Machine-learning estimates for real and hypothetical materials (not first-principles results):

Task: estimate the ML-r2SCAN+rVV10 with HSE06 band edges result for VIr$_{3}$(100) [Pm-3m]/magnesium fluoride (100) [P4$_{2}$/mnm] (remark: this method failed a lab check).
Answer: E$_{c}$ − E$_{F}$ at the interface 3.08 eV